Surrogate-model predictions

Within estimated HSE06 hybrid DFT, the (O_Al + Re_Al) complex in theta-aluminum(III) oxide (remark: shallow levels aren't counted) is found to have a trap level Et − Ev (0/+) of 2.98 eV.
The (C_P + W_In) complex in indium monophosphide was studied in ML-HSE06 hybrid DFT, where its pairing energy (energy released on pairing) for (C_P–W_In)⁰ from C_P⁻ + W_In⁺ equals 0.54 eV.
Within ML-predicted HSE06 hybrid DFT, Cl on O's site next to Y on Ge's site in alpha-quartz GeO2 in P3121 is found to have a pairing energy (energy released on pairing) for (Cl_O–Y_Ge)⁰ from Cl_O⁺ + Y_Ge⁻ of 1.4 eV.
The complex formed by B on the Zn site and Re on the Zn site in B4 ZnO was studied in surrogate HSE06 hybrid DFT, where its pairing energy (energy released on pairing) for n-type limit, EF = Ec equals -0.24 eV.